Surrogate-model predictions for real and hypothetical materials (not first-principles results):

With ML-DFT-r2SCAN, we obtain for La0.62Si0.26Sc0.12O0.937N0.462 glass (remark: a learned potential made the glass) a formation energy of -2.74 eV atom⁻¹.

Calculations on Ge0.6B0.4O0.652N0.765 glass with ML-r2SCAN+rVV10 (remark: a learned potential made the glass) yield a modulus of elasticity in tension of 96 GPa.

Calculations on Sr6Zn3Ga10Ni3 (Cmmm) with ML-DFT-r2SCAN yield a predicted bandgap energy of 0.00 eV.

With ML-r2SCAN+U, we obtain for Br2CrF7 (C2/c) an electron effective mass of 4.8 m₀.

Calculations on Pb2NdAl3O8 (Pn-3m) with ML-DFT-r2SCAN (remark: without LO-TO splitting) yield an ω_max(Γ) of 963 cm⁻¹.

With ML-DFT-r2SCAN, we obtain for HfB2 on a CdSe (10-10) substrate an interface energy E_int of 1.19 J/m².

With ML-DFT-r2SCAN, we obtain for HfZrPd24Ru11Rh11 (Cm) a shear modulus μ of 98 GPa.

Calculations on Ca5Si2As6 (I-42d) with ML-r2SCAN and r2SCAN+rVV10 yield a high-frequency dielectric constant of 9.4.

Calculations on amorphous Sb24In9Se67 with ML-DFT-r2SCAN (remark: a learned potential made the glass) yield a low-frequency dielectric constant of 24.5.

Calculations on the 1L PdSe2/Sc (0001) interface with ML-r2SCAN+rVV10 with HSE06 band edges (remark: this method failed a lab check) yield a barrier height ΦBn of 1.14 eV.

With an ML model of a dielectric-dependent hybrid + spin-orbit coupling, we obtain for the PbHfO3/Ba0.5Ca0.5SnO3 interface (substrate: BaZrO3(001)) (remark: this method failed a lab check) a VBM of PbHfO3 relative to Ba0.5Ca0.5SnO3 of 1.23 eV.

With ML-HSE06 + spin-orbit coupling, we obtain for GaP/Si0.125Ge0.875 on GaAs(110) (remark: this method failed a lab check) a CBM of Si0.125Ge0.875 relative to GaP of -0.13 eV.

Calculations on Sb4SiSe7 (Pc) with ML-r2SCAN+rVV10 yield an electron effective mass of 0.38 m₀.

With ML-r2SCAN+rVV10, we obtain for amorphous Si87Ta11Co2 oxide (remark: a learned potential made the glass) a modulus of elasticity in tension of 67 GPa.

With ML-r2SCAN+rVV10, we obtain for BaLi4EuTe4 (Imma) an effective mass of a hole (m*h) of 19.5 m₀.

Calculations on the (100) surface of KScAl4CTe2Se4 (I-4m2) with ML-DFT-r2SCAN yield an ionization potential (IP) of 5.46 eV.